# Machine-learning estimates for possibly hypothetical materials

We ran ML-DFT (r2SCAN) on Ca₅Sb₂S₂ [C2/m] (at 300 K) and found that its kL (no isotope scattering) is 1.58 W m-1 K-1.